Estimates, from a fitted model

For each compound: ML-estimated volume per atom [Å³ per atom]; ML-estimated Debye temperature [K]; ML-estimated modulus of compression [GPa]
Co5Na3Si4 is 15.35 398 79
SmInPd is 22.2 208 90
Sb0.7As0.3 is 27.5 220 42
AgYO2 is 16.37 304 120
C8F12S4Se is 15.03 189 9
GaCu0.9Ag0.1Se2 is 22.1 255 64
H6I2N2O4Zn is 13.57 208 18
NaLiYF5 is 12.29 405 57
F3InOV is 13.83 295 52
Ag1.6K0.4Se is 23.4 162 39
GaSnZr3 is 21.1 320 110
Na2O8Te2Zn is 12.52 376 79
As6Be7H4O24 is 10.92 481 52
Er3GdHg6GaCu3 is 20.6 182 78
Br2C16H8N6NiO4 is 13.17 261 12
MnAg2Br2O4F4 is 15.19 184 31